# Properties predicted by machine learning for known or invented materials

We ran ML-r2SCAN+rVV10 on hexagonal Ba2AlSnN in P-6m2, no. 187 and found that its bare plasma frequency ωpl is 1.2 eV.
We ran ML-r2SCAN on orthorhombic Sr2Ni5Zn5 in Cmmm, no. 65 and found that its bare plasma frequency ωpl is 3.8 eV.
When Ca2RhSi3 in Fmmm is calculated with ML-r2SCAN, the bare plasma frequency ωpl is 3.5 eV.
When rhombohedral Mg3Sc3Si4Ge4Rh4 in R-3m, no. 166 is calculated with ML-r2SCAN, the bare plasma frequency ωpl is 3.3 eV.
We ran ML-r2SCAN on hexagonal CaPtSb in P-6m2, no. 187 and found that its plasma energy ħω_p (r2SCAN) is 5.1 eV.
We ran ML-r2SCAN on tetragonal CaNiScP2 in I-4m2, no. 119 and found that its bare plasma frequency ωpl is 2.7 eV.
When Y2Fe3B5 in C2 is calculated with ML-r2SCAN, the bare plasma frequency ωpl is 1.2 eV.
When tetragonal Y2Rh3SiSb4 in P-4m2, no. 115 is calculated with ML-r2SCAN, the bare plasma frequency ωpl is 3.6 eV.
When tetragonal MnFeCoGe in P4/nmm, no. 129 is calculated with ML-r2SCAN, the plasma energy ħω_p (r2SCAN) is 3.4 eV.
When Sc2VIr5B2 in P4/mbm is calculated with ML-r2SCAN, the bare plasma frequency ωpl is 3.1 eV.
When Sr2MgIr3Sn4 in P-4m2 is calculated with ML-r2SCAN, the bare plasma frequency ωpl is 3.9 eV.
When trigonal Ti3MnNb3Co2Ru2 in P-3m1, no. 164 is calculated with ML-r2SCAN, the bare plasma frequency ωpl is 3.2 eV.
We ran ML-r2SCAN on tetragonal Pt6GaCl in P4/mmm, no. 123 and found that its bare plasma frequency ωpl is 3.0 eV.
We ran ML-r2SCAN on cubic Na6Ca10H8Rh3 in Fm-3m, no. 225 and found that its bare plasma frequency ωpl is 2.1 eV.
When tetragonal SrAu4Al2 in I4/mmm, no. 139 is calculated with ML-r2SCAN, the bare plasma frequency ωpl is 5.4 eV.
We ran ML-r2SCAN on tetragonal CoNiSe2S2 in P4mm, no. 99 and found that its bare plasma frequency ωpl is 3.2 eV.